the a-Hf₀.₈B₀.₂O₁.₉/4H-SiC interface was studied in ML-r²SCAN with hybrid band edges, after melting in r²SCAN (remark: this method failed a lab check), where its barrier height for electrons going from 4H-SiC to Hf₀.₈B₀.₂O₁.₉ equals 1.12 eV.
amorphous Sc2Zr2O7 on GaAs was studied in ML-r²SCAN with hybrid band edges, after melting in r²SCAN (remark: this method failed a lab check), where its barrier height for electrons going from GaAs to Sc₂Zr₂O₇ equals 1.74 eV.
Within ML-r²SCAN with hybrid band edges, the a-Ti₀.₈Si₀.₂O₁.₇₁N₀.₁₉/Ge₇Sn interface (remark: a learned potential made the glass; this method failed a lab check) is found to have a barrier height for electrons going from Ge₇Sn to Ti₀.₈Si₀.₂O₁.₇₁N₀.₁₉ of 1.66 eV.
the a-Ta₀.₉Sm₀.₁O₂.₄/1L WS₂ interface was studied in ML-r²SCAN with hybrid band edges (remark: a learned potential made the glass; this method failed a lab check; 4f levels left out), where its barrier height for electrons going from WS₂ to Ta₀.₉Sm₀.₁O₂.₄ equals 0.81 eV.
the a-Si₀.₆Pr₀.₄O₁.₈/4H-SiC interface was studied in ML-r²SCAN with hybrid band edges (remark: a learned potential made the glass; this method failed a lab check; 4f levels left out), where its barrier height for electrons going from 4H-SiC to Si₀.₆Pr₀.₄O₁.₈ equals 1.91 eV.
the a-Dy₀.₇Hf₀.₃O₁.₆₅/GaN interface was studied in ML-r²SCAN with hybrid band edges (remark: a learned potential made the glass; this method failed a lab check; 4f levels left out), where its barrier height for electrons going from GaN to Dy₀.₇Hf₀.₃O₁.₆₅ equals 1.53 eV.
Within ML-r²SCAN with hybrid band edges, the a-Lu₂O₃/4H-SiC interface (remark: a learned potential made the glass; this method failed a lab check) is found to have a barrier height for electrons going from 4H-SiC to Lu₂O₃ of -0.09 eV.
Within ML-r²SCAN with hybrid band edges, the a-Ta₀.₉Zr₀.₁O₂.₄₅/Ge₇Sn interface (remark: a learned potential made the glass; this method failed a lab check) is found to have a barrier height for electrons going from Ge₇Sn to Ta₀.₉Zr₀.₁O₂.₄₅ of 2.00 eV.
Within ML-r²SCAN with hybrid band edges, the a-Sc₀.₇La₀.₃O₁.₅/InGaAs₂ interface (remark: a learned potential made the glass; this method failed a lab check) is found to have a barrier height for electrons going from InGaAs₂ to Sc₀.₇La₀.₃O₁.₅ of 2.81 eV.
Within ML-r²SCAN with hybrid band edges, after melting in r²SCAN, the a-Al₀.₉Hf₀.₁O₁.₅₅/InP interface (remark: this method failed a lab check) is found to have a barrier height for electrons going from InP to Al₀.₉Hf₀.₁O₁.₅₅ of 2.93 eV.
the a-Ga₂O₃/Ge interface was studied in ML-r²SCAN with hybrid band edges (remark: a learned potential made the glass; this method failed a lab check), where its barrier height for electrons going from Ge to Ga₂O₃ equals 0.29 eV.
Within ML-r²SCAN with hybrid band edges, the a-Ti₀.₈Al₀.₂O₁.₉/1L WSe₂ interface (remark: a learned potential made the glass; this method failed a lab check) is found to have a barrier height for electrons going from WSe₂ to Ti₀.₈Al₀.₂O₁.₉ of -0.22 eV.
the a-Ga₀.₆Pr₀.₄O₀.₉₁N₀.₃₉/1L MoS₂ interface was studied in ML-r²SCAN with hybrid band edges (remark: a learned potential made the glass; this method failed a lab check; 4f levels left out), where its barrier height for electrons going from MoS₂ to Ga₀.₆Pr₀.₄O₀.₉₁N₀.₃₉ equals 1.99 eV.
the a-Al₀.₈In₀.₂O₁.₅/Ge interface was studied in ML-r²SCAN with hybrid band edges (remark: a learned potential made the glass; this method failed a lab check), where its barrier height for electrons going from Ge to Al₀.₈In₀.₂O₁.₅ equals 1.37 eV.
amorphous Nb0.9Dy0.1O1.75N0.44 on GaN was studied in ML-r²SCAN with hybrid band edges (remark: a learned potential made the glass; this method failed a lab check; 4f levels left out), where its barrier height for electrons going from GaN to Nb₀.₉Dy₀.₁O₁.₇₅N₀.₄₄ equals 0.39 eV.
Within ML-r²SCAN with hybrid band edges, amorphous HfSrO3 on InAs (remark: a learned potential made the glass; this method failed a lab check) is found to have a barrier height for electrons going from InAs to HfSrO₃ of 3.28 eV.